Learned estimates of DFT results for materials that may not exist:

- K4NiAs2S8 (P2/m): ML-r²SCAN+rVV10 shifted to the HSE06 gap estimated absorption onset energy minus bandgap 0.239 eV
- SrVO(AsO4) (C2/c): ML-r²SCAN+U and HSE06 combined IR intensity of all vibrational modes 7613 km/mol
- SrCaCdP2 (Cmc21), at 300 K: ML-DFT-r2SCAN κL at 100 nm grain size 1.73 W m-1 K-1
- Si0.15625Ge0.84375/Si0.875Sn0.125 heterojunction grown on Ge(110): ML-HSE06 with spin–orbit coupling estimated band gap of the first layer 0.81 eV